Estimates, from a fitted model

Columns: ML-estimated volume per atom [Å³]; ML-estimated energy of formation [eV/atom]; ML-estimated shear modulus [GPa]; ML-estimated highest optical phonon frequency [cm⁻¹]; ML-estimated bulk modulus B [gigapascals]
FeH5CSi0.05N0.95Cl2S2 is 14.39 -0.48 10.2 2700 19.4
CaCuCO3F2 is 11.08 -2.34 37.0 1500 75
SrCa4H6Si2B4O18 is 9.94 -2.67 47.3 2300 89
Na2Zr2N2Cl12 is 26.6 -1.45 6.2 800 12.5
Ge2Mg is 21.4 -0.12 27.1 270 54
S2I6O15 is 17.05 -0.62 14.5 1100 28.5
TbH6C10I3OF3 is 16.42 -0.60 5.3 3500 11.6
K4V6Se3O24 is 14.85 -1.98 18.5 1000 34.8
Nb3NiO6 (Immm) is 11.31 -2.44 82 730 196
CuH6C2BrO2F2 is 11.01 -0.90 8.8 3300 15.5
NbZrTa is 19.93 -0.05 32.0 230 139
Cr3Sb is 14.61 -0.05 66 270 115
Na2Si2NiO6 is 12.13 -2.56 37.5 1100 81
TiV2HPb2O9 is 13.05 -2.17 31.0 1500 58
La2Zr3Ag2O10 is 14.05 -3.12 58 740 132
Sr3Mn2Pt7O14 is 12.65 -1.52 57 670 169
C9H11AlO2Mo is 10.91 -0.24 7.4 3100 12.9
Rb2Na2Nd4Nb2O13 is 15.66 -3.08 42.6 750 81
PrH2Br is 17.40 -1.23 22.9 1200 39.8
Ca5Pt3O12 is 12.20 -2.10 63 640 139
Na2Ca2S3O12 is 12.84 -2.29 24.7 1200 47.1
K3Ru3Si2O13 is 14.02 -1.91 33.2 970 65
Fe3Na5P4HO16 is 11.40 -2.29 37.8 1600 72
Ni8Ge5C4S16N8 is 18.16 -0.19 20.7 1500 33.4